Machine-learning estimates for possibly hypothetical materials (not simulated directly).

Formula	Space group	Theory	Result
FeO6SnTl	#149	ML-r2SCAN+U	hole mass 3.15 m_e
C44H32	P-1	ML-r2SCAN+rVV10	hole mass 5.0 m_e
C3Lu2Sc2	#199	ML-r2SCAN+rVV10	hole mass 0.35 m_e
Bi4O12Zr3	#7	ML-r2SCAN	hole mass 5.4 m_e
LiO4Re	#38	ML-r2SCAN	hole mass 5.6 m_e
GeInK4S16Sc3Si3	#2	ML-r2SCAN	hole mass 3.7 m_e
Br3Cs2F3Rb	#6	ML-r2SCAN+rVV10	hole mass 5.6 m_e
F6Hg3Se2Si	#12	ML-r2SCAN+rVV10	hole mass 1.97 m_e
Co(BF4)F	C2/c	ML-r2SCAN+rVV10	hole mass 29.5 m_e
LiO4PRb2	#12	ML-r2SCAN	hole mass 8.5 m_e
Bi3Cl15Pb2SU	#1	ML-r2SCAN+rVV10	hole mass 18.4 m_e
SrCa2PbBr8	P2/m	ML-r2SCAN+rVV10	hole mass 1.54 m_e
F3Sc	#62	ML-r2SCAN	hole mass 6.9 m_e
LiO4SeTl	#6	an ML model of a calculation of effective masses (r2SCAN on HSE06's structure, without spin-orbit coupling)	mean hole mass 2.77 mₑ
Tb3Mo2WCl3O12	P-1	ML-r2SCAN	hole mass 3.12 m_e
CaO2Zn	#152	ML-r2SCAN, averaged at 300 K, over all directions	mean hole mass 4.3 mₑ
Al2InN3	#169	ML-r2SCAN	hole mass 1.89 m_e
TiSn9O20	Cmmm	ML-r2SCAN	hole mass 1.73 m_e
Ca2GaH4O8RhZn	#38	ML-r2SCAN	hole mass 4.2 m_e
BaCl6HgPa	#163	ML-r2SCAN+rVV10	hole mass 29.7 m_e
Cs4S4Sn	#218	ML-r2SCAN+rVV10	hole mass 8.3 m_e
AmLiO6Ti2	#26	ML-r2SCAN	hole mass 23.8 m_e
Cs2Ag2SrBr6	C2/m	ML-r2SCAN+rVV10	hole mass 1.79 m_e
C13H13AgN2Si2Se	#2	ML-r2SCAN+rVV10	hole mass 5.9 m_e